Estimates, from a fitted model

Columns: ML-estimated refractive index; ML-estimated thermal conductivity [W/(m K)]; ML-estimated bulk modulus K [GPa]; ML-estimated atomic volume Ω [Å³]; ML-estimated formation energy [eV/atom]
Rb2CuBr4(H2O)2 1.7 0.88 15 20 -1.20
CoH2O5 2.0 3.45 22 10.6 -0.63
Cs2Co0.92Ni0.08Cl4 1.6 0.71 15 33 -1.81
K6InTe3.84O0.16Cl 2.0 0.64 17 37 -1.26
Ba4MgSe5 2.3 1.42 41 32 -2.15
Li3Tl2TeCl9 1.9 0.349 17 26 -1.33
CaCuPbO4 2.5 2.45 120 12.6 -1.62
Gd2Te2Se2O13 1.9 1.79 62 14.3 -1.88
Tl2CdSn4Br12 2.3 0.315 18 32 -0.89
HgSb2C2 3.2 8.0 34 22 0.60
Hg(NH3)2Cl2 1.7 1.05 22 12.5 -0.49
Cs2CuCl2.7Br1.3 1.8 0.69 16 33 -1.63
P0.01Si0.99 3.5 60 90 20 -0.06
CaSnF6 (R-3) 1.4 3.39 7.5 16.8 -3.31
C9H8S0.1N1.9O 1.8 3.77 14 9.7 -0.02
Cd2InAgSe2S2 2.5 1.34 52 26 -0.61